Estimated by a model fitted to DFT

Formula, Theory, Remark, Work of separation [J/m²]
monoclinic ScNbO₄(110) with a cubic Mo₃Si(100) overlayer, surrogate r2SCAN+rVV10, this method failed a lab check: work of separation, 1.94
c-BN(110) with a cubic C(100) overlayer, surrogate r2SCAN+rVV10, -, 3.71
cubic RbAu(110) with a L12 ThRh₃(110) overlayer, surrogate r2SCAN+rVV10, this method failed a lab check: work of separation, 1.7
P4132 Ta3Al2C(100) on P4/nmm ZrSiSe(001), surrogate r2SCAN+rVV10, -, 1.64
orthorhombic RuP₂(101) with a bcc Nb(110) overlayer, surrogate r2SCAN+rVV10, this method failed a lab check: work of separation, 4.4
hexagonal ZrNi₃(10-10) with a η′-Cu₆Sn₅(110) overlayer, surrogate r2SCAN+rVV10, -, 3.27
cubic LiZn(100) with a cubic TiN(100) overlayer, surrogate r2SCAN+rVV10, -, 2.04
CsCl-type LiTl(110) with a L12 ThRh₃(110) overlayer, surrogate r2SCAN+rVV10, -, 2.72
Fm-3m Ag(110) on Fm-3m YSb(100), surrogate r2SCAN+rVV10, -, 1.27
cubic Li₃Sb(110) with a hexagonal Pm(0001) overlayer, surrogate r2SCAN+rVV10, this method failed a lab check: work of separation, 1.34
P63/mmc Nd(0001) on C2/m TaSb2(10-1), surrogate r2SCAN+rVV10, -, 2.07
P21/m Pt6Si5(001) on P-3m1 HfS2(0001), surrogate r2SCAN+rVV10, this method failed a lab check: work of separation, 1.11
cubic SrF₂(111) with an InSe(0001) [P-6m2] overlayer, surrogate r2SCAN+rVV10, -, 0.3
hexagonal CuScO₂(10-10) with a bcc W(110) overlayer, surrogate r2SCAN+rVV10, this method failed a lab check: work of separation, 1.77
hexagonal WN(10-10) with a tetragonal MnGa(001) overlayer, surrogate r2SCAN+rVV10, -, 3.86
cubic DyH₂(111) with a monoclinic NbTe₂(20-1) overlayer, surrogate r2SCAN+rVV10, -, 1.38